At the ML-r2SCAN level, amorphous ZrO$_2$ with a crystalline TiVC$_2$ overlayer, with 4.5 O/nm² at the interface (remark: a learned potential made the glass; this method failed a lab check) shows an effective work function of 3.68 eV.
At the ML-r2SCAN level, amorphous HfO$_2$ with an Ag$_3$Zn overlayer (remark: a learned potential made the glass; this method failed a lab check) shows an effective work function of 3.92 eV.
According to ML-r2SCAN, amorphous HfO$_2$ with a largely disordered Cr$_3$Pt overlayer (remark: a learned potential made the glass; this method failed a lab check) has an effective work function of 4.19 eV.
According to ML-r2SCAN, Au3Sn on amorphous HfO2 (remark: a learned potential made the glass; this method failed a lab check) has an effective work function of 4.45 eV.